A fitted model's guesses for materials that may not exist (not calculations).

A zinc interstitial defect (Znᵢ) in gallium mononitride [P6₃mc, No. 186] was studied in an ML model of the study of a defect (r2SCAN, against HSE06's band edges) (remark: further charges may be stable), where its E_f(defect) at EF = (EV + EC)/2 for the most favorable chemical potentials equals 4.39 eV.
Within ML-r2SCAN+rVV10, the monolayer GaTe/Cu₃Au(111) interface is found to have an unrelaxed work of separation W_sep of 0.73 J/m2.
In0.5Al0.5As/In0.875Al0.125As0.5625Sb0.4375 on InAs(110) was studied in ML-HSE06 + SOC (remark: this method failed a lab check), where its VBM of the first layer relative to the second layer equals -0.54 eV.
The (010) surface of C18H14N2 [Pc] was studied in ML-r2SCAN+rVV10, where its ionization potential (IP) equals 5.09 eV.